## non-crystalline La$_{20.6}$Zr$_{16.2}$O$_{63.2}$
ML-r2SCAN results
remark: a learned potential made the glass
low-frequency dielectric constant: 25.0

## amorphous As20Sb28Se52
ML-r2SCAN+D3 results
remark: a learned potential made the glass
estimated bandgap without tail states: 1.45 eV